Li2Zr2O5 (Ccc2), (100) surface by ML-DFT-r2SCAN -> ionization potential (IP) 6.03 eV
PH4ZnCl3 (P-4m2), (118) surface by ML-r2SCAN+rVV10 -> ionization potential (IP) 7.48 eV